Estimates from a network trained on simulations for known or invented materials.

compound  functional  remark  electron barrier from the first layer into the second [eV]
K0.5Na0.5TaO3/SrHf0.75Sn0.25O3 interface, pseudomorphic on CaZrO3(001)  an ML model of a dielectric-dependent hybrid + spin-orbit coupling  this method failed a lab check  2.52
β-Al0.75In0.25GaO3/β-Al1.25In0.25Ga0.5O3 interface, pseudomorphic on β-In0.5Ga1.5O3(001)  an ML model of a dielectric-dependent hybrid + spin-orbit coupling  this method failed a lab check  0.19
β-Al0.25In0.25Ga1.5O3/β-Al1.5In0.5O3 interface, pseudomorphic on β-AlIn0.25Ga0.75O3(−201)  an ML model of a dielectric-dependent hybrid + spin-orbit coupling  this method failed a lab check  0.89
YLuO3/Ba0.5Sr0.5Hf0.25Ti0.75O3 interface, pseudomorphic on NaNbO3(001)  an ML model of a dielectric-dependent hybrid + spin-orbit coupling  this method failed a lab check  -3.28
β-Al1.5Ga0.5O3/β-Al0.5In0.25Ga1.25O3 interface, pseudomorphic on β-Al0.5Ga1.5O3(−201)  an ML model of a dielectric-dependent hybrid + spin-orbit coupling  this method failed a lab check  -0.99
BaZrO3/LaGaO3 on Y0.5Bi0.5Al0.25Sc0.75O3(001)  an ML model of a dielectric-dependent hybrid + spin-orbit coupling  this method failed a lab check  0.74
SrSn0.75Ti0.25O3/PbZrO3 on BiScO3(001)  an ML model of a dielectric-dependent hybrid + spin-orbit coupling  this method failed a lab check  -0.49
calcium zirconate/SrZr0.75Hf0.25O3 interface, pseudomorphic on Ba0.5Sr0.5ZrO3(001)  an ML model of a dielectric-dependent hybrid + spin-orbit coupling  this method failed a lab check  -0.04
β-In0.25Ga1.75O3/β-Al0.75In0.5Ga0.75O3 interface, pseudomorphic on β-Al0.5Ga1.5O3(010)  an ML model of a dielectric-dependent hybrid + spin-orbit coupling  this method failed a lab check  0.17
β-Al1.25Ga0.75O3/β-Ga2O3 interface, pseudomorphic on β-Al0.75In0.25GaO3(−201)  an ML model of a dielectric-dependent hybrid + spin-orbit coupling  this method failed a lab check  -1.03
strontium titanate/LaAl0.25Sc0.75O3 interface, pseudomorphic on KTaO3(001)  an ML model of a dielectric-dependent hybrid + spin-orbit coupling  this method failed a lab check  2.66
SrSn0.75Ti0.25O3/AgNbO3 on NaTaO3(001)  an ML model of a dielectric-dependent hybrid + spin-orbit coupling  this method failed a lab check  -2.03
LaSc0.25In0.75O3/potassium metaantimonate interface, pseudomorphic on KTaO3(001)  an ML model of a dielectric-dependent hybrid + spin-orbit coupling  this method failed a lab check  -4.04
CaSn0.5Ti0.5O3/NaNb0.75Sb0.25O3 interface, pseudomorphic on Ca0.5Pb0.5Sn0.5Ti0.5O3(001)  an ML model of a dielectric-dependent hybrid + spin-orbit coupling  this method failed a lab check  -1.39
PbZr0.75Ti0.25O3/BaZr0.75Ge0.25O3 interface, pseudomorphic on PbSnO3(001)  an ML model of a dielectric-dependent hybrid + spin-orbit coupling  this method failed a lab check  1.06
SrHf0.5Ge0.5O3/lanthanum gallate interface, pseudomorphic on Na0.5Ag0.5SbO3(001)  an ML model of a dielectric-dependent hybrid + spin-orbit coupling  this method failed a lab check  -0.92
β-Al1.25In0.5Ga0.25O3/β-Al0.75In0.5Ga0.75O3 interface, pseudomorphic on β-Ga2O3(010)  an ML model of a dielectric-dependent hybrid + spin-orbit coupling  this method failed a lab check  -0.45
BaHf0.25Ti0.75O3/LaAlO3 on PbTiO3(001)  an ML model of a dielectric-dependent hybrid + spin-orbit coupling  this method failed a lab check  1.95
β-Al1.5In0.5O3/β-Ga2O3 interface, pseudomorphic on β-Lu2O3(010)  an ML model of a dielectric-dependent hybrid + spin-orbit coupling  this method failed a lab check  -0.87
β-Ga2O3/β-AlIn0.25Ga0.75O3 interface, pseudomorphic on β-Al0.5In0.5GaO3(001)  an ML model of a dielectric-dependent hybrid + spin-orbit coupling  this method failed a lab check  0.54
barium stannate/LaAl0.25Sc0.75O3 interface, pseudomorphic on SrTiO3(001)  an ML model of a dielectric-dependent hybrid + spin-orbit coupling  this method failed a lab check  3.28
SrZr0.25Hf0.75O3/CaSnO3 on SrHf0.5Sn0.5O3(001)  an ML model of a dielectric-dependent hybrid + spin-orbit coupling  this method failed a lab check  -1.98
β-Al1.25In0.25Ga0.5O3/β-Al1.25In0.5Ga0.25O3 interface, pseudomorphic on β-Ga2O3(010)  an ML model of a dielectric-dependent hybrid + spin-orbit coupling  this method failed a lab check  -0.35
YGaO3/sodium antimonate interface, pseudomorphic on Na0.5Ag0.5SbO3(001)  an ML model of a dielectric-dependent hybrid + spin-orbit coupling  this method failed a lab check  -3.19